Output of a DFT surrogate for known or invented materials (not simulated directly).

crystal; space group; system; theory; remark; result
Hf5 In15 Sc4 Zn24; F-43m, no. 216; -; ML-DFT (r2SCAN); -; incompressibility 87 GPa
Ag (100)/WSe2 monolayer; -; -; ML-r2SCAN+rVV10 with HSE06 band edges; this method failed a lab check; Schottky barrier to the conduction band 0.59 eV
NbSe2 (0001) [P63/mmc]/CaSb2O6 (10-11) [P-31m] interface; -; -; ML-r2SCAN+rVV10; this method failed a lab check; work of interfacial separation 0.33 J/m²
ZrOS (100) [P213] with a Bi (01-12) [R-3m] overlayer; -; -; ML-r2SCAN+rVV10 with HSE06 band edges; this method failed a lab check; Schottky barrier to the conduction band 1.38 eV
amorphous SiO2/HfO2 with a mixed-oxide dipole layer (75% Eu, 25% Lu); -; -; ML-DFT (r2SCAN); "a learned potential made the glass; this method failed a lab check; the HfO2 is largely crystalline"; threshold voltage shift -0.379 V
K3Gd5SiAt2Se6; R-3m; -; ML-hybrid DFT (HSE06); -; estimated bandgap 0.43 eV
SrMoO4; I41/a; (001) surface; ML-r2SCAN+rVV10; -; ionization potential (IP) 7.42 eV
Zr82Al18 glass; -; -; ML-DFT (r2SCAN); "a learned potential made the glass; the modulus is about 15% above a fully relaxed glass's"; Young's modulus 80 GPa
Bi2 O6 Te1; Pca21, no. 29; interstitial oxygen (O_i); ML-r2SCAN with HSE06 band edges; further charges may be stable; transition level ε(+/0) measured from the VBM 1.35 eV
KTaxSb1−xO3 (x = 0.5)/BaSnO3 interface, coherently strained to (001)-oriented YScO3; -; -; an ML model of a dielectric-dependent hybrid + spin-orbit coupling; this method failed a lab check; band offset CBM(second layer) − CBM(first layer) -1.48 eV
Mo2 O8 Zr1; Pmc21, no. 26; carbon replacing oxygen (CO), Δμ at the growth limit of lowest defect ΔH_f; ML-r2SCAN with HSE06 band edges; further charges may be stable; E_form (E_F at midgap) 4.10 eV
C8H19AlCl2Te2; P21, no. 4; -; ML-r2SCAN+rVV10; -; effective mass (holes) 6.5 m₀
As2 Pb2 Pt5; P-3m1, no. 164; -; ML-HSE06+D3; -; estimated bandgap 0.00 eV
ZrSiTe/GaS monolayer; -; -; ML-r2SCAN+rVV10 with HSE06 band edges; this method failed a lab check; Schottky barrier to the conduction band 1.33 eV
Re3Ni2Ir; Fm-3m; -; ML-DFT (r2SCAN); -; rigidity modulus 138 GPa
Li (110) in contact with CoO-terminated delafossite-type PtCoO2 (01−11); -; -; ML-r2SCAN+rVV10; this method failed a lab check; work of separation (WoS) 3.24 J/m²